Neural-network predictions for materials that may not exist (not simulated directly):

We ran ML-hybrid DFT (HSE06) on Sc9GaAs16O38 (P1) and found that its estimated smallest direct band-gap energy Eg,dir is 3.6 eV.

We ran ML-hybrid DFT (HSE06) on Sm2Co(SO4)2(IrO3)2 (P-1) (remark: 4f levels left out) and found that its estimated smallest direct band-gap energy Eg,dir is 3.2 eV.